Machine-learning estimates for possibly hypothetical materials (not simulated directly):

compound & symmetry & functional & result \\
\hline
HfCr3SbAs & R3m & ML-r²SCAN & bare Drude plasma energy 1.88 eV \\
HfH$_2$N$_5$Rb & Pnma, No. 62 & ML-r2SCAN+rVV10 & effective mass of electrons along the crystallographic c axis 4.2 mₑ \\